Estimates, from a fitted model

# ML-estimated volume per atom [Å³]; ML-estimated thermal conductivity [W/(m K)]; ML-estimated formation energy [eV/atom]; ML-estimated Debye temperature Θ_D [kelvin]
BaPd4 19.31 32 -0.39 230
BO5PrTi [P3_1] 11.55 2.7 -3.3 520
As4Fe3H4K2O16 12.43 1.7 -1.5 350
TaP0.051N0.969 10.96 42 -1.2 470
CeCu4P8 [P6/mmm] 16.52 2.9 -0.45 390
As3Cs3Ga2 34.1 1.3 -0.56 150
AuMg3N3 12.69 6.9 -0.60 420
Fe6V9S22O2 16.70 2.2 -1.0 350
CuAsS3F6 16.56 1.3 -1.5 210
As2H24N12O3S8 11.18 1.4 -0.17 270
Ga0.1Al0.9Sb 28.9 18 -0.26 290
Nb3O7 [Cmce] 14.29 4.0 -2.8 420
GeMn7O12 10.29 4.2 -2.0 530
Ba3C3FeN3 20.3 1.8 -0.64 240
ClF 20.0 1.8 -0.50 170
B2FeNd4Se10 22.8 1.0 -1.4 230
H5N3OSSn5 16.96 2.3 -0.30 220
Cd2F10SbTe4Tl3 21.7 0.58 -1.7 160
BaO4Sr2 17.40 1.4 -2.7 330
TbNi4Sn2 [I-4c2] 16.01 11 -0.47 280
Ba2Br6H12S5Sn 20.0 0.64 -0.8 160
Cl2MnPb2S2 24.8 0.77 -1.0 180
Rb0.8CrAg0.2Se2 24.3 1.1 -0.9 210
Zr2Ti5As6 [Pbam] 17.50 5.8 -1.1 400